Estimates, from a fitted model

For each compound: ML-estimated Poisson's ratio; ML-estimated heat conductivity [W/mK]
I3N: 0.27 1.1
Ru₃Os₁.₁C₁.₇N₀.₁ (space group P6₃/mmc): 0.31 20
Sr₂ZrGeO₆: 0.28 4.8
Ge₂Cl: 0.26 3.1
Eu₂BaDy₂S₇: 0.27 1.4
SrTiV: 0.28 5.9
Ni₀.₂Si₀.₈: 0.26 33
Ba₀.₉Ca₀.₁Re₂H₂O₉: 0.29 1.5